Estimates, from a fitted model

# ML-estimated elastic constant C33 [GPa]
CaBrClF4 | 48
zirconium cerium oxide Zr0.96Ce0.04O2 | 260
Pr0.5Tb0.5 intermetallic | 64
Mg3Sb2Cl6F10 | 39
Bi1.96In0.04Te1.857S1.142 | 43
Lu(HSe)3 | 52
zinc mercury sulfide Zn0.85Hg0.15S (P63mc, no. 186) | 130
BeF5Rb3 | 52
CsO3 (cesium ozonide) | 35
Sr5Pt2O9 (P321) | 200
AlAsSe4 | 38
Mg0.97Ca0.03O2H2 | 52
Cu0.056Hf0.0549Zr0.0011Ga0.888N | 310
YGe2Au2N | 170
Ba3SiSnBr3F9 | 49
SrMnC2O6 | 100
Mg2Sr3Cu3Nb4O18 | 210
titanium arsenide Ti3As | 230
Mn0.98Mg0.0025Zn0.0075Ca0.01CO3 | 130
BaBrCl (barium bromide chloride) | 50
thulium iron tin germanide TmFe6SnGe5 | 280
zirconium carbide Zr3C | 210
Ge0.9Sn0.1Te (R3m, no. 160) | 40
Ni3Al9FeHg5 intermetallic (P-62m, no. 189) | 170